amorphous Al51Mg30Ta13Si6 oxide
functional: an ML model of a learned potential
dens.: 3.85 g/cm^3

amorphous GeSiSbS (atomic ratio Ge:Si:Sb:S = 26:18:8:48)
functional: an ML model of a learned potential
dens.: 2.85 g/cm^3

amorphous AsSbSeS (atomic ratio As:Sb:Se:S = 10:17:49:24)
functional: an ML model of a learned potential
dens.: 4.25 g/cm^3

amorphous GeSiS (atomic ratio Ge:Si:S = 14:17:69)
functional: an ML model of a learned potential
dens.: 1.88 g/cm^3

amorphous Y–Al–Si–Sr–O (16.2 at.% Y, 13.4 at.% Al, 6.3 at.% Si, 3.6 at.% Sr and 60.6 at.% O)
functional: an ML model of a learned potential
dens.: 4.00 g/cm^3

amorphous Al–Si–Sr–O (23 at.% Al, 9.1 at.% Si, 7.5 at.% Sr and 60.3 at.% O)
functional: an ML model of a learned potential
dens.: 3.06 g/cm^3

amorphous Ti54Mg30Sb16 oxide
functional: an ML model of a learned potential
dens.: 4.19 g/cm^3

amorphous GaGeAsTeSe (atomic ratio Ga:Ge:As:Te:Se = 9:15:40:26:10)
functional: an ML model of a learned potential
dens.: 4.96 g/cm^3

amorphous Si–Sr–Mg–O (23.7 at.% Si, 8.8 at.% Sr, 5.7 at.% Mg and 61.8 at.% O)
functional: an ML model of a learned potential
dens.: 2.94 g/cm^3

amorphous Ge–Y–Al–O (18.2 at.% Ge, 10.9 at.% Y, 7.3 at.% Al and 63.6 at.% O)
functional: an ML model of a learned potential
dens.: 4.05 g/cm^3

amorphous Mg–Si–Y–Ta–O (15.3 at.% Mg, 11 at.% Si, 8.6 at.% Y, 4.3 at.% Ta and 60.9 at.% O)
functional: an ML model of a learned potential
dens.: 4.21 g/cm^3

amorphous Si–Mg–Ti–La–O–N (17.5 at.% Si, 13.8 at.% Mg, 5.4 at.% Ti, 5 at.% La, 40.2 at.% O and 18.1 at.% N)
functional: an ML model of a learned potential
dens.: 3.53 g/cm^3

amorphous O61Si39 oxide
functional: an ML model of a learned potential
dens.: 2.71 g/cm^3

amorphous Sc–Ta–O (25.9 at.% Sc, 10.1 at.% Ta and 64 at.% O)
functional: an ML model of a learned potential
dens.: 5.19 g/cm^3

amorphous AsTe3
functional: an ML model of a learned potential
dens.: 5.62 g/cm^3

amorphous Al–Ge–Ti–O (27.7 at.% Al, 7.2 at.% Ge, 3 at.% Ti and 62 at.% O)
functional: an ML model of a learned potential
dens.: 3.23 g/cm^3